Rough figures, taken from calculations and perturbed at random.

For the activation energy of diffusion of Au-vacancy-assisted migration of Au-site vanadium in gold (Fm3̄m, cubic, fcc), approximate r²SCAN yields about 1.2 eV.
Approximate r²SCAN | interstitial Ta (Taᵢ) diffusion in yttrium oxyfluoride (R3̄m, rhombohedral, rhombohedral, 5+ charge state) (remark: In r2SCAN a form with the displaced host atom further from the guest, or the host further rearranged, lies up to 0.3 eV below the lowest compact form; In r2SCAN the search met a form with two or more host atoms on other elements' sites, 3.6 eV under the path's top; The r2SCAN search in 96 sites also met a path whose top is at only about 2.0 eV) | upper bound on the migration barrier (in all three dimensions) | 4.84 eV
For the hole barrier from the lower sheet into the upper of monolayer Bi₂Se₃ stacked on monolayer HfNBr (remark: this method failed a lab check: barrier for holes), approximate r2SCAN+rVV10 with HSE06 band edges yields about -0.65 eV.
Property: conduction offset (film less substrate); system: the orthorhombic BaTiO₃(010)/SnO₂(100) heterojunction; approximate r2SCAN+rVV10 with HSE06 band edges value: 1.13 eV.
With approximate r2SCAN+rVV10 with HSE06 band edges, the electron barrier from the lower sheet into the upper for monolayer SnSb₂Te₄ stacked on monolayer Bi₂Se₃ (remark: unreliable, as it has next to no gap) is about 0.3 eV.
